Rough figures, taken from calculations and perturbed at random.

Turning to C on Si's site next to a vacancy of O in α-quartz SiO2 (P3221) (remark: C_Si–v_O(+2) may not be converged), the approximate r2SCAN binding energy (positive if they attract) (C_Si(0) + v_O(+2) → C_Si–v_O(+2)) amounts to 3.30 eV.
The approximate HSE06 data give the binding energy (positive if they attract) (Fermi level at the conduction band's bottom) for a Ge_Al-Li_Al pair in aluminum nitride (AlN) as -0.4 eV.
Using approximate r2SCAN, we find that the binding energy (positive if they attract) (v_Zn(0) + v_Zn(0) → v_Zn–v_Zn(0)) for a V_Zn-V_Zn pair in zinc telluride (ZnTe) (remark: the host may rearrange around v_Zn–v_Zn(0); v_Zn–v_Zn can rearrange into a lower defect) is about 0.31 eV.
When a F_O-Y_Hf pair in ordered Hf0.5Zr0.5O2 (Pc, an ordered alloy) is treated with approximate HSE06, the binding energy (positive if they attract) (F_O(-1) + Y_Hf(-1) → F_O–Y_Hf(-2)) is about 0.1 eV.
The short answer is that the approximate HSE06 binding energy (positive if they attract) (Cu_Zn(0) + Sn_Zn(+2) → Cu_Zn–Sn_Zn(+2)) for a Cu_Zn-Sn_Zn pair in zinc oxide (ZnO) is 0.03 eV.
Entry for an Al_Zr-La_Hf pair in ordered Hf0.5Zr0.5O2 (Pc, an ordered alloy): approximate HSE06 binding energy (positive if they attract) (Al_Zr(-1) + La_Hf(-1) → Al_Zr–La_Hf(-2)) = about 0.24 eV.
For the binding energy (positive if they attract) (Si_N(-1) + O_i(-2) → Si_N–O_i(-3)) of a Si_N-O_i pair in beta-silicon nitride (remark: Si_N–O_i can rearrange into a lower defect; the host may rearrange around O_i(-2)), approximate r2SCAN yields about 0.4 eV.
Based on approximate PBE0, the binding energy (positive if they attract) (Ga_Mg(-1) + N_O(-1) → Ga_Mg–N_O(-2)) for a Ga_Mg-N_O pair in magnesium oxide (MgO) is estimated at -0.54 eV.
Checked the approximate HSE06 binding energy (positive if they attract) (Fermi level at mid-gap) for N on O's site next to Y on Ge's site in α-quartz GeO2 (P3121) (remark: N_O–Y_Ge can rearrange into a lower defect; the host may rearrange around N_O–Y_Ge(+1); Y_Ge can rearrange into a lower defect) and got about 0.20 eV.
Note that the approximate PBE0 binding energy (positive if they attract) (Al_Si(-1) + Cu_i(-1) → Al_Si–Cu_i(-2)) for an Al_Si-Cu_i pair in α-quartz silica (remark: the host may rearrange around Al_Si–Cu_i(-2); the host may rearrange around Cu_i(-1)) is about 0.04 eV.
Next is a W_Hf-V_Zr pair in ordered Hf0.5Zr0.5O2 (Pc, an ordered alloy) (remark: v_Zr can rearrange into a lower defect; a level of W_Hf–v_Zr may be missing), where approximate r2SCAN puts the binding energy (positive if they attract) (W_Hf(+2) + v_Zr(-4) → W_Hf–v_Zr(-2)) at about 1.41 eV.
The approximate HSE06 prediction for the binding energy (positive if they attract) (Hf_Si(0) + N_O(+1) + 2 h⁺ → Hf_Si–N_O(+3)) of a Hf_Si-N_O pair in α-quartz silica (P3221) (remark: Hf_Si–N_O(+3) may not be converged) is about 1.74 eV.
